These calculated values have been blurred a little, so none is exact

{"formula": "monoclinic HfO₂", "sg": "P2₁/c", "case": "complex of a Si-for-Hf substitution and a Hf vacancy (Si_Hf–V_Hf)", "xc": "approximate HSE06", "remark": "Si_Hf–v_Hf(-4) may not be converged; Si_Hf–v_Hf can rearrange into a lower defect", "Ec − ε(3-/4-) [eV]": 4.14}
{"formula": "SiC", "sg": "P6₃mc", "case": "V_Si-mediated Te_Si diffusion, 4H, q = +1, unpaired electrons: 1", "xc": "approximate r2SCAN", "barrier to migration along the (0 0 1) plane [eV]": 5.55}
{"formula": "c-BN", "case": "complex of a S-for-N substitution and a N vacancy (S_N–V_N)", "xc": "approximate HSE06", "remark": "S_N–v_N(0) can rearrange into a lower defect; S_N–v_N can rearrange into a lower defect; v_N can rearrange into a lower defect", "association energy (positive = bound) for neutral pair from neutral constituents [eV]": 3.54}
{"formula": "B1 MgO", "case": "complex of a Ti-for-Mg substitution and an O vacancy (Ti_Mg–V_O)", "xc": "approximate HSE06", "association energy (positive = bound) for Ti_Mg⁺ + V_O⁺ -> (Ti_Mg–V_O)²⁺ [eV]": -0.15}
{"formula": "CaF2", "sg": "Fm-3m", "case": "O on F's site next to Y on Ca's site", "xc": "approximate HSE06", "remark": "the host may rearrange around O_F–Y_Ca(+2); the host may rearrange around O_F(+1)", "association energy (positive = bound) for O_F⁺ + Y_Ca⁺ -> (O_F–Y_Ca)²⁺ [eV]": -0.04}
{"formula": "tetragonal TiSrO₃", "sg": "I4/mcm", "case": "complex of a F-for-O substitution and a Sc-for-Ti substitution (F_O–Sc_Ti)", "xc": "approximate HSE06", "remark": "sensitive to the host's soft mode; the perfect host can distort, which the reference lacks", "association energy (positive = bound) for neutral pair from neutral constituents [eV]": 3.25}
{"formula": "α-quartz SiO2", "sg": "P3221", "case": "Sn on Si's site next to Sn on Si's site", "xc": "approximate HSE06", "association energy (positive = bound) for Sn_Si⁻ + Sn_Si⁰ -> (Sn_Si–Sn_Si)⁻ [eV]": 0.8}
{"formula": "wurtzite ZnO", "sg": "P63mc", "case": "Li on Zn's site next to a vacancy of Zn", "xc": "approximate HSE06", "remark": "a level of Li_Zn(0) may be missing; Li_Zn probably holds its hole too weakly here", "association energy (positive = bound) for neutral pair from neutral constituents [eV]": 1.3}
{"formula": "YOF", "sg": "R3̄m", "case": "diffusion of interstitial Sb, rhombohedral, q = +5", "xc": "approximate r2SCAN", "remark": "r2SCAN's barrier changed by +0.55 eV from the smaller supercell to the larger, so it may not be converged in the cell's size; In r2SCAN a form with the displaced host atom further from the guest, or the host further rearranged, lies up to 0.5 eV below the lowest compact form; In r2SCAN the search met a form with two or more host atoms on other elements' sites, 2.2 eV under the path's top; The r2SCAN search in 96 sites also met a path whose top is at only about 1.3 eV; The lowest form's or the saddle's largest moves, in the smaller cell and then in HSE06, add up to over 0.8 Å, so HSE06's value is less sure", "barrier to migration along the (0 0 1) plane [eV]": 2.24}
{"formula": "ZnGaInO₄", "sg": "P2/m", "case": "complex of an Al-for-Ga substitution and a H interstitial defect (Al_Ga–Hᵢ), ordered alloy phase", "xc": "approximate HSE06", "association energy (positive = bound) for EF at midgap [eV]": 0.24}
{"formula": "monoclinic ZrO2", "sg": "P21/c", "case": "Hf on Zr's site next to interstitial O", "xc": "approximate HSE06", "ε(2+/0) − Ev [eV]": 0.97}
{"formula": "diamond-cubic Ge", "case": "complex of As on a lattice site and Ga on a lattice site (As_Ge–Ga_Ge)", "xc": "approximate HSE06", "association energy (positive = bound) for EF at midgap [eV]": 0.22}
{"formula": "ZrSiO₄", "sg": "I4₁/amd", "case": "diffusion of interstitial Ge, zircon-type, q = +4", "xc": "approximate HSE06", "remark": "r2SCAN's barrier changed by +0.51 eV from the smaller supercell to the larger, so it may not be converged in the cell's size", "migration energy (Em) parallel to [0 0 1] [eV]": 1.14}
{"formula": "θ-Al₂O₃", "sg": "C2/m", "case": "complex of a Hf-for-Al substitution and a N-for-O substitution (Hf_Al–N_O)", "xc": "approximate HSE06", "association energy (positive = bound) for Hf_Al⁰ + N_O⁻ -> (Hf_Al–N_O)⁻ [eV]": 0.26}
{"formula": "SnO", "sg": "P4/nmm", "case": "W migration by the interstitial mechanism, tetragonal, charge +2, unpaired electrons: 2", "xc": "approximate r2SCAN", "remark": "The search reached its limit of time before it had tried every likely hop, so a lower path is likelier than usual; r2SCAN's barrier changed by +0.36 eV from the smaller supercell to the larger, so it may not be converged in the cell's size; If the spin changes on the way, to 0 unpaired electrons, the barrier in r2SCAN could be as low as 2.15 eV; If the spin changes on the way, to 0 unpaired electrons, the barrier in HSE06 could be as low as 2.08 eV", "barrier to migration along the (0 0 1) plane [eV]": 2.14}
{"formula": "B3 AlAs", "case": "complex of a Be-for-Al substitution and an O-for-As substitution (Be_Al–O_As)", "xc": "approximate HSE06", "remark": "the host may rearrange around Be_Al–O_As(-2); at or just beyond a band edge in HSE06", "ε(0/2-) − Ev [eV]": 1.94}
{"formula": "LiTaO3", "sg": "R3c", "case": "C migration by the vacancy mechanism, rhombohedral, on O's site, paired with a vacancy of O, charge 0", "xc": "approximate r2SCAN", "remark": "The lowest form's or the saddle's largest moves, in the smaller cell and then in HSE06, add up to over 0.8 Å, so HSE06's value is less sure", "barrier to migration along the (0 0 1) plane [eV]": 2.17}
{"formula": "diamond cubic Si", "sg": "Fd3̄m", "case": "complex of Al on a lattice site and Pt on a lattice site (Al_Si–Pt_Si)", "xc": "approximate HSE06", "ε(+/0) − Ev [eV]": 0.73}
{"formula": "GeO₂", "sg": "P4₂/mnm", "case": "diffusion of interstitial Ta, rutile, q = +5", "xc": "approximate HSE06", "remark": "r2SCAN's barrier changed by -0.85 eV from the smaller supercell to the larger, so it may not be converged in the cell's size; In r2SCAN a form with the displaced host atom further from the guest, or the host further rearranged, lies up to 0.8 eV below the lowest compact form", "barrier to long-range migration in three dimensions [eV]": 2.31}
{"formula": "zinc-blende GaAs", "sg": "F-43m", "case": "As on Ga's site", "xc": "approximate HSE06", "ε(+/0) − Ev [eV]": 0.91}
{"formula": "cubic Y₂O₃", "sg": "Ia3̄", "case": "complex of an Al-for-Y substitution and a N-for-O substitution (Al_Y–N_O)", "xc": "approximate HSE06", "association energy (positive = bound) for Al_Y⁰ + N_O⁴⁺ -> (Al_Y–N_O)⁴⁺ [eV]": 2.51}
{"formula": "anatase TiO₂", "case": "complex of a F-for-O substitution and a Ti vacancy (F_O–V_Ti)", "xc": "approximate HSE06", "remark": "the host may rearrange around F_O–v_Ti(+1); the host may rearrange around v_Ti(0)", "association energy (positive = bound) for F_O⁺ + V_Ti⁰ -> (F_O–V_Ti)⁺ [eV]": 0.3}
{"formula": "wurtzite GaN", "sg": "P63mc", "case": "interstitial Ga", "xc": "approximate HSE06", "ε(3+/2+) − Ev [eV]": 1.87}
{"formula": "bixbyite In₂O₃", "sg": "Ia3̄", "case": "complex of a Zn-for-In substitution and an In vacancy (Zn_In–V_In)", "xc": "approximate HSE06", "remark": "the host may rearrange around Zn_In–v_In(+2); the host may rearrange around Zn_In(+1); the host may rearrange around v_In(+1)", "association energy (positive = bound) for Zn_In⁺ + V_In⁺ -> (Zn_In–V_In)²⁺ [eV]": 1.32}
{"formula": "zinc-blende SiGe", "case": "complex of a B-for-Ge substitution and a Si vacancy (B_Ge–V_Si), ordered alloy phase", "xc": "approximate HSE06", "association energy (positive = bound) for B_Ge⁻ + V_Si⁻ -> (B_Ge–V_Si)²⁻ [eV]": -0.48}
{"formula": "hexagonal La2O3", "sg": "P-3m1", "case": "vacancy of O next to a vacancy of O", "xc": "approximate HSE06", "remark": "a level of v_O(-1) may be missing", "association energy (positive = bound) for V_O⁻ + V_O⁰ -> (V_O–V_O)⁻ [eV]": 0.05}
{"formula": "sinoite (Si₂N₂O)", "case": "complex of an O vacancy and an O vacancy (V_O–V_O)", "xc": "approximate HSE06", "ε(-/2-) − Ev [eV]": 6.06}
{"formula": "cubic Sc2O3", "sg": "Ia-3", "case": "Si on Sc's site next to interstitial H", "xc": "approximate HSE06", "Ec − ε(0/2-) [eV]": 0.49}
{"formula": "YF₃", "sg": "Pnma", "case": "diffusion of interstitial Zr, orthorhombic, q = +2, unpaired electrons: 2", "xc": "approximate r2SCAN", "remark": "If the spin changes on the way, to 0 unpaired electrons, the barrier in r2SCAN could be as low as 1.15 eV, or lower if opposite spins part; If the spin changes on the way, to 0 unpaired electrons, the barrier in HSE06 could be as low as 1.09 eV, or lower if opposite spins part", "migration energy (Em) parallel to [0 1 0] [eV]": 1.97}
{"formula": "Ga₂O₃", "sg": "C2/m", "case": "diffusion of interstitial Mo, β-phase, q = +2, unpaired electrons: 2", "xc": "approximate r2SCAN", "remark": "In r2SCAN a form with the displaced host atom further from the guest, or the host further rearranged, lies up to 0.3 eV below the lowest compact form", "migration energy (Em) parallel to [0 1 0] [eV]": 1.25}
{"formula": "HfSiO4", "sg": "I41/amd", "case": "As migration by the interstitial mechanism, zircon-type, charge -1", "xc": "approximate r2SCAN", "migration energy (Em) parallel to [0 0 1] [eV]": 0.72}
{"formula": "ZrHfO₄", "sg": "Pc", "case": "complex of a C-for-O substitution and an Y-for-Zr substitution (C_O–Y_Zr), ordered alloy phase", "xc": "approximate HSE06", "remark": "the host may rearrange around C_O–Y_Zr(+3)", "ε(3+/2+) − Ev [eV]": 3.11}